Surrogate-model predictions

- 4H-SiC, complex of a single Te atom replacing Si and Ti on the Si sublattice at nearest-neighbour separation: estimated HSE06 binding energy (positive if they attract) (Te_Si(+1) + Ti_Si(0) → Te_Si–Ti_Si(+1)) 0.42 eV
- Hf0.5Zr0.5O2 in hafnia's polar orthorhombic form, with Hf and Zr in alternate (001) planes, B on Hf's site next to Ca on Zr's site: ML-HSE06 binding energy with pair and constituents neutral 1.48 eV
- C (Fd-3m), I on C's site next to Mg on C's site: ML-HSE06 binding energy with pair and constituents neutral 7.1 eV
- sphalerite ZnSe, complex of a vacant zinc site and a Cr_i interstitial: ML-HSE06 binding energy (positive if they attract) (Fermi level at the conduction band's bottom) 0.76 eV